Learned estimates of DFT results for real and hypothetical materials (not calculations).

Calculations on the zirconia/RuMo interface with ML-r2SCAN (remark: a learned potential made the glass) yield a unrelaxed work of separation of 2.72 J/m². With ML-r2SCAN+rVV10 with HSE06 band edges, we obtain for F_S in Zr2SeS3 (C2/m) (in the growth that favours it most) (remark: further charges may be stable) a formation energy with Fermi level in mid gap of 0.21 eV. Calculations on Hf3Ni2C4 (R-3m) with ML-r2SCAN yield a plasma energy in r2SCAN of 3.21 eV. With ML-r2SCAN+rVV10, we obtain for La2NiAs2 (P6_3/mmc) an energy of formation of -1.44 eV per atom. Calculations on CsRb3Ag2Br2F16 (Immm) with ML-r2SCAN0 yield a static permittivity of 5.57. With ML-r2SCAN with HSE06 band edges, we obtain for V_Ba in Ba3In2Si3O12 (Ia-3d) (in the growth that favours it most) (remark: further charges may be stable) a formation energy with Fermi level in mid gap of 1.68 eV. Calculations on SrMgS2 (R3m) with ML-r2SCAN and r2SCAN+rVV10 yield a static permittivity of 11.9. Calculations on Nb on Bi's site in Bi3ScS6 (P21/m) (in the growth that favours it most) with ML-r2SCAN+rVV10 with HSE06 band edges (remark: further charges may be stable) yield a formation energy with Fermi level in mid gap of 0.99 eV. With ML-r2SCAN+rVV10, we obtain for amorphous Ta56Ge16Nb15Bi13 oxide (remark: a learned potential made the glass) a Young's modulus of 77 GPa. With ML-HSE06, we obtain for C10H14TeN6O4 (C2/c) a predicted band gap of 3.55 eV. With ML-r2SCAN, we obtain for Au5In2Al (P1) a plasma frequency of 5.96 eV. Calculations on SrRh3Si7 (R-3c) with ML-r2SCAN yield an energy of formation of -0.59 eV per atom.